compound & symmetry & method & Im ε$_{inter}$ at ħω = 0.5 eV \\
\hline
AlPdRu$_{2}$ & Fm$\bar{3}$m & ML-r2SCAN & 73 \\
AuPd$_{5}$Zr$_{6}$ & Immm & ML-r2SCAN & 92 \\